Approximate values from a learned model for known or invented materials (not first-principles results):

With ML-r²SCAN, we obtain for a Zr₅Si₃ contact on AlN(10-10) an interfacial energy γ of 2.06 J/m^2.
Calculations on CsMoHV2O9 (P21) with ML-HSE06 yield an estimated band gap of 4.18 eV.
Calculations on Pr₂CO₅ (Pnma) with ML-r²SCAN yield a G of 55 GPa.
Calculations on cation-ordered rock-salt Li₃NbO₄(110) covered by hexagonal Co(10-10) with ML-r2SCAN+rVV10 (remark: this method failed a lab check) yield a work of separation of 1.09 J/m^2.
With ML-r2SCAN+rVV10, we obtain for hexagonal MoN(11-20) covered by rhombohedral MoS₂(0001) (remark: this method failed a lab check) a work of separation of 1.21 J/m^2.
Calculations on a H interstitial defect in PbGeO₃ (lead metagermanate) (P4mm) (at the chemical potential limit most favorable to the defect) with ML-r2SCAN with HSE06 band edges (remark: further charges may be stable) yield a defect formation energy at mid-gap of 0.58 eV.
Calculations on YTaPd₂Sn₂ (Pmn2₁) with ML-r²SCAN yield an effective mass (holes) of 0.80 m_0.
With ML-r²SCAN, we obtain for glassy SiO₂-B₂O₃-CaO (20.5 mol% B₂O₃ and 18.1 mol% CaO, balance SiO₂) (remark: a learned potential made the glass) a static relative permittivity εr of 5.13.
Calculations on amorphous Ge37As29Bi34 with ML-r2SCAN+rVV10 (remark: a learned potential made the glass) yield a Young's modulus of 39.3 GPa.
With ML-r²SCAN, we obtain for glassy ZrO₂-PbO (27 mol% PbO, balance ZrO₂) (remark: a learned potential made the glass) a static relative permittivity εr of 23.8.
Calculations on Ti2Zn2Pd (P4/mbm) with ML-r²SCAN yield a G of 66 GPa.
Calculations on MgBeSe₂ (Cm) (at T = 300 K) with ML-r²SCAN yield a lattice thermal conductivity κl in the absence of isotopic disorder of 19.6 W/m·K.
Calculations on glassy Se₃₇Ge₂₁As₁₉S₁₆Si₇ with ML-r2SCAN+D3 (remark: a learned potential made the glass) yield an estimated electronic band gap ignoring tail states of 1.71 eV.
With an ML model of the study of adsorption in HSE06+D4 (starting from r2SCAN's structures), we obtain for a Hf₅NbZn₆W₉(1 1 1) slab (Fm-3m) a H adsorption energy (HSE06+D4) of -1.27 eV.
With ML-r²SCAN, we obtain for Yb₄Zr₉Sc₈Ti₃O₃₆ (P-1) an estimated band gap of 0.09 eV.
Calculations on NaTlRhMo2O3(AsO4)3 (P-1) with ML-r2SCAN+U yield an estimated band gap of 1.32 eV.
With an ML model of a dielectric-dependent hybrid + spin-orbit coupling, we obtain for the junction between β-AlIn₀.₂₅Ga₀.₇₅O₃ and β-In₀.₂₅Ga₁.₇₅O₃ on a (−201) β-AlIn₀.₅Ga₀.₅O₃ substrate (remark: this method failed a lab check) a conduction band step from β-AlIn₀.₂₅Ga₀.₇₅O₃ to β-In₀.₂₅Ga₁.₇₅O₃ of -0.62 eV.
Calculations on Ti19S20 (Cm) with ML-r²SCAN yield an enthalpy of formation of -1.62 eV per atom.
With an ML model of a dielectric-dependent hybrid + spin-orbit coupling, we obtain for the junction between β-Al₀.₅In₀.₂₅Ga₁.₂₅O₃ and β-Al₁.₅Ga₀.₅O₃ on a (001) β-In₀.₅Ga₁.₅O₃ substrate (remark: this method failed a lab check) a conduction band step from β-Al₀.₅In₀.₂₅Ga₁.₂₅O₃ to β-Al₁.₅Ga₀.₅O₃ of 0.91 eV.
With ML-r2SCAN+rVV10, we obtain for a Ba₄SbPO(1 0 1) slab (I4mm) a γ_surf of 0.61 J/m^2.
With ML-r2SCAN+rVV10, we obtain for Chevrel-phase Mo₃Te₄(10-11) covered by monoclinic Nb₂Se₃(10-1) (remark: this method failed a lab check) a work of separation of 0.41 J/m^2.
With ML-r2SCAN+rVV10, we obtain for Mg3V4ZnO12F4 (Pmn21) an estimated band gap of 2.79 eV.
Calculations on the junction between β-Al₀.₅In₀.₂₅Ga₁.₂₅O₃ and β-Al₁.₂₅In₀.₅Ga₀.₂₅O₃ on a (001) β-Al₀.₇₅Ga₁.₂₅O₃ substrate with an ML model of a dielectric-dependent hybrid + spin-orbit coupling (remark: this method failed a lab check) yield a valence band step from β-Al₁.₂₅In₀.₅Ga₀.₂₅O₃ to β-Al₀.₅In₀.₂₅Ga₁.₂₅O₃ of 0.14 eV.
With ML-r²SCAN, we obtain for a Zn₃OS₂(0 1 0) slab (Cc) (from the bulk band edges) a VBM depth below vacuum of 6.24 eV.